# Surrogate-model predictions

[ML-DFT (r2SCAN)] EuFe2As2 (space group I4/mmm), (001) surface: E_surf = 0.78 J/m²
[ML-r2SCAN+rVV10] AgHg2BSe4 (space group I-42m), (110) surface: E_surf = 0.34 J/m²
[ML-DFT (r2SCAN)] InZr2TaO8 (space group P2/c), (210) surface: E_surf = 1.24 J/m²
[ML-DFT (r2SCAN)] FrTh3Te6(01-11) slab (space group P-3m1, no. 164): E_surf = 0.24 J/m²
[ML-DFT (r2SCAN)] Lu3ScO6(40-1) slab (space group C2/m, no. 12): E_surf = 1.14 J/m²
[ML-r2SCAN+rVV10] AgReS4 (space group I41/a), (136) surface: E_surf = 0.26 J/m²
[ML-DFT (r2SCAN)] Co8GaGe(211) slab (space group P4/m, no. 83): E_surf = 1.97 J/m²
[ML-r2SCAN+rVV10] PbSn6GeS8(31-2) slab (space group Cm, no. 8): E_surf = 0.37 J/m²